# Properties predicted by machine learning for real and hypothetical materials (not first-principles results)

[ML-r²SCAN] RaSe3O7 (P2_1/c), (011) surface plane: ionization potential = 6.40 eV
[ML-r2SCAN+rVV10] RbLiSe2O7 (P-1), (010) surface: ionization potential = 7.78 eV
[ML-r²SCAN] zinc arsenide (Ia-3), (111) surface plane: ionization potential = 4.58 eV
[ML-r²SCAN] K2PbZnO4 (Pc), (101) surface plane: ionization potential = 4.45 eV
[ML-r²SCAN] Ca4GeSe4S (C2/m), (001) surface plane: ionization potential = 5.31 eV
[ML-r2SCAN+rVV10] Ba3GeI2 (C2/m), (110) surface plane: ionization potential = 2.66 eV
[ML-r2SCAN+U] K5Na3Ti3Ag2F26 (I-4), (112) surface plane: ionization potential = 8.21 eV
[ML-r2SCAN+rVV10] RbSb3S5 (P2_1/c), (110) surface plane: ionization potential = 4.83 eV
[ML-r²SCAN] KLaO3 (P-31c), (0001) surface plane: ionization potential = 2.97 eV
[ML-r2SCAN+rVV10] yttrium oxysulfate (C2/c), (310) surface plane: ionization potential = 6.97 eV
[ML-r2SCAN+rVV10] LiOTf (P2_1/c), (100) surface plane: ionization potential = 8.38 eV
[ML-r²SCAN] Hf12O23 (Cm), (010) surface plane: ionization potential = 3.81 eV
[ML-r²SCAN] Mg4P6N12Se (I-43m), (321) surface plane: ionization potential = 5.19 eV
[ML-r²SCAN] K2Pt(CN)4I2 (P2_1), (10-2) surface plane: ionization potential = 6.23 eV
[ML-r²SCAN] Tm3WO6(BO3) (P6_3), (10-10) surface plane (remark: 4f levels left out): ionization potential = 7.07 eV
[ML-r²SCAN] CuCdAlTe3 (C222), (001) surface plane: ionization potential = 5.03 eV